Surrogate-model predictions

* I-42d MgSiAs2(001) on F-43m InAs(100): ML-r²SCAN+rVV10 W_sep 2.7 J/m²
* hexagonal Ti(10-11) on top of cubic LaNi2(110): ML-r²SCAN+rVV10 W_sep 3.6 J/m²
* orthorhombic perovskite SrRuO3(010) on top of tetragonal BaSrTi2O6(110) [perovskite (100)]: ML-r²SCAN+rVV10 (remark: this method failed a lab check: work of separation) W_sep 3 J/m²
* cubic CsH(100) on top of cubic RbCl(100): ML-r²SCAN+rVV10 W_sep 0.3 J/m²
* cubic Ir(111) on top of hexagonal Sc5Ge3(10-11): ML-r²SCAN+rVV10 W_sep 4 J/m²
* tetragonal ZrSiSe(001) on top of tetragonal CuInSe2(101): ML-r²SCAN+rVV10 (remark: this method failed a lab check: work of separation) W_sep 0.2 J/m²
* cubic SrZrO3(100) on top of orthorhombic Rh2S3(100): ML-r²SCAN+rVV10 W_sep 1.6 J/m²
* tetragonal Fe2B(101) on top of tetragonal Zr2Si(101): ML-r²SCAN+rVV10 W_sep 3.6 J/m²
* rhombohedral Ni3S2(10-11) on top of hexagonal WSe2(0001): ML-r²SCAN+rVV10 (remark: this method failed a lab check: work of separation) W_sep 0.4 J/m²
* interface between Sr(111) and MnP-structured PtSi(111): ML-r²SCAN+rVV10 (remark: this method has passed no lab check, and failed one on pairs that react) W_sep 2.3 J/m²
* interface between Rh(001) and rock salt-structured TaC(001): ML-r²SCAN+rVV10 (remark: this method has passed no lab check, and failed one on pairs that react) W_sep 4.1 J/m²
* cubic NaBr(100) on top of cubic NaF(100): ML-r²SCAN+rVV10 W_sep 0.2 J/m²
* CsCl-type SmRh(110) on top of orthorhombic ScAlO3(110): ML-r²SCAN+rVV10 (remark: this method failed a lab check: work of separation) W_sep 2 J/m²
* rhombohedral PdCoO2(01-12) on top of tetragonal Sn(100): ML-r²SCAN+rVV10 W_sep 1.5 J/m²
* cubic SrN2O6(100) on top of hexagonal MgTe(11-20): ML-r²SCAN+rVV10 W_sep 0.7 J/m²
* Immm V3B4(001) on P4/mmm TaRu(101): ML-r²SCAN+rVV10 W_sep 5.2 J/m²
* orthorhombic InS(101) on top of rhombohedral B6P(01-12): ML-r²SCAN+rVV10 W_sep 2 J/m²
* Im-3m Ta(110) on C2/c Y2SiO5(20-1): ML-r²SCAN+rVV10 (remark: this method failed a lab check: work of separation) W_sep 1.7 J/m²
* hexagonal Ta2GaC(0001) on top of hexagonal Hf(0001): ML-r²SCAN+rVV10 W_sep 5.2 J/m²
* HfO2(010) (Pbca) on top of cubic Li2Se(111): ML-r²SCAN+rVV10 W_sep 0.9 J/m²
* orthorhombic HfSi2(021) on top of cubic LaMg(110): ML-r²SCAN+rVV10 W_sep 2.5 J/m²
* rhombohedral Ti5Al2C3(0001) on top of hexagonal Ti(0001): ML-r²SCAN+rVV10 W_sep 4.6 J/m²
* D88 Ti5Si3(0001) on top of cubic AcH2(111): ML-r²SCAN+rVV10 W_sep 2.4 J/m²
* I4/mmm Ca2ZnN2(001) on P-43m Cu3VSe4(100): ML-r²SCAN+rVV10 W_sep 1.1 J/m²
* α-Th(111) on top of cubic PrB6(111): ML-r²SCAN+rVV10 W_sep 2.4 J/m²
* 1T-PdTe2(0001) on top of hexagonal K3Bi(0001): ML-r²SCAN+rVV10 (remark: this method failed a lab check: work of separation) W_sep 0.6 J/m²
* CsCl-type NdZn(110) on top of tetragonal Hf3Si2(110): ML-r²SCAN+rVV10 W_sep 3 J/m²
* Imma Ca3GeO(121) on Fm-3m Li2S(110): ML-r²SCAN+rVV10 W_sep 0.8 J/m²
* Fd-3m LaRh2(111) on P213 CoSi(111): ML-r²SCAN+rVV10 W_sep 3.5 J/m²
* 413 MAX phase AlTi4N3(0001) on top of D88 Ti5Si3(10-10): ML-r²SCAN+rVV10 W_sep 4.7 J/m²
* tetragonal CoSn2(101) on top of cubic LiI(100): ML-r²SCAN+rVV10 (remark: this method failed a lab check: work of separation) W_sep 0.3 J/m²
* orthorhombic GeS(100) on top of rhombohedral KPrO2(0001): ML-r²SCAN+rVV10 W_sep 0.3 J/m²